ML-r2SCAN predicts that the 3C-SiC (001)/GdB6 interface has an interface energy of 2.07 J/m². ML-r2SCAN gives the AlN (000-1)/Ta5Si3 interface an interface energy of 2.82 J/m². ML-r2SCAN gives the 3C-SiC (001)/NbB2 interface an interface energy of 2.05 J/m². ML-r2SCAN gives the 4H-SiC (000-1)/TiB interface an interface energy of 1.71 J/m². ML-r2SCAN gives the CdSe (0001)/NbAl3 interface an interface energy of 0.85 J/m². ML-r2SCAN gives La3Sn7 on AlAs(110) an interface energy of 0.27 J/m². ML-r2SCAN predicts that the GaAs (110)/TaRh3 interface has an interface energy of 0.75 J/m². ML-r2SCAN gives MgB2 on GaN(000-1) an interface energy of 0.41 J/m². ML-r2SCAN gives the F-terminated diamond (110)/Mo interface an interface energy of -1.87 J/m². ML-r2SCAN predicts that the AlGaN2 (0001)/Sn interface has an interface energy of 1.18 J/m². ML-r2SCAN gives the GaSb (001)/LaRh2 interface an interface energy of -0.18 J/m². ML-r2SCAN gives the BeTe (110)/YSn3 interface an interface energy of -0.14 J/m².